A fitted model's guesses for possibly hypothetical materials

We ran ML-r²SCAN+rVV10 on Cs4Tl3Se14 (space group C2/c) and found that its E_coh (SOC) is 2.79 eV per atom.
We ran ML-r²SCAN+rVV10 on Ho4Sb3 (space group I-43d, cubic) and found that its E_coh (SOC) is 4.84 eV per atom.
When Mn18FeIr3Ru2 (space group Cm, monoclinic) is calculated with ML-DFT-r2SCAN, the E_coh (SOC) is 4.09 eV per atom.
When Sc2IrPtGa4 (space group Amm2, orthorhombic) is calculated with ML-DFT-r2SCAN, the E_coh (SOC) is 4.69 eV per atom.
When ZrWCrO8 (space group P3m1, trigonal) is calculated with ML-r²SCAN+rVV10, the E_coh (SOC) is 6.13 eV per atom.
When TaHfIr (space group P4/nmm, tetragonal) is calculated with ML-DFT-r2SCAN, the E_coh (SOC) is 7.27 eV per atom.
We ran ML-DFT-r2SCAN on Ti3NbAl4Fe2Rh8 (space group P4mm, tetragonal) and found that its E_coh (SOC) is 5.60 eV per atom.
When Cd2MgTe3 (space group P-3m1) is calculated with ML-r²SCAN+rVV10, the E_coh (SOC) is 2.48 eV per atom.
We ran ML-DFT-r2SCAN on Ca3Zn2GaCu2 (space group I2_12_12_1, orthorhombic) and found that its E_coh (SOC) is 2.75 eV per atom.
When Ca2Ni2In (space group C2/c, monoclinic) is calculated with ML-DFT-r2SCAN, the E_coh (SOC) is 3.37 eV per atom.
When NiRuPtGa (space group I-4m2, tetragonal) is calculated with ML-DFT-r2SCAN, the E_coh (SOC) is 4.90 eV per atom.
We ran ML-DFT-r2SCAN on IrRhAg2 (space group P4mm, tetragonal) and found that its E_coh (SOC) is 4.28 eV per atom.
When RaSr2In6O12 (space group P-6, hexagonal) is calculated with ML-DFT-r2SCAN, the E_coh (SOC) is 4.69 eV per atom.
We ran ML-r²SCAN+rVV10 on CuCrTe4 (space group P2/m, monoclinic) and found that its E_coh (SOC) is 3.01 eV per atom.
When Rh6In5 (space group Cmmm, orthorhombic) is calculated with ML-DFT-r2SCAN, the E_coh (SOC) is 4.33 eV per atom.
We ran ML-DFT-r2SCAN on La2Zn2SiBiAu12 (space group P-1) and found that its E_coh (SOC) is 3.72 eV per atom.
We ran ML-DFT-r2SCAN on Ta2Cr3P (space group F-43m, cubic) and found that its E_coh (SOC) is 5.13 eV per atom.
When HfTaRe6 (space group Amm2) is calculated with ML-DFT-r2SCAN, the E_coh (SOC) is 7.39 eV per atom.
When CoAl2Te4 (space group I-42m) is calculated with ML-r²SCAN+rVV10, the E_coh (SOC) is 3.39 eV per atom.
When Pt2MnS4 (space group Imma, orthorhombic) is calculated with ML-DFT-r2SCAN, the E_coh (SOC) is 4.13 eV per atom.
When CaMg4Ti2 (space group P4_2/mnm, tetragonal) is calculated with ML-DFT-r2SCAN, the E_coh (SOC) is 2.55 eV per atom.
We ran ML-DFT-r2SCAN on Ca2Co4In3Ge (space group Immm, orthorhombic) and found that its E_coh (SOC) is 3.48 eV per atom.
When CoNiRh2 (space group P4/mmm, tetragonal) is calculated with ML-DFT-r2SCAN, the E_coh (SOC) is 4.92 eV per atom.
When MgNiPtZn (space group Pmmm, orthorhombic) is calculated with ML-DFT-r2SCAN, the E_coh (SOC) is 3.71 eV per atom.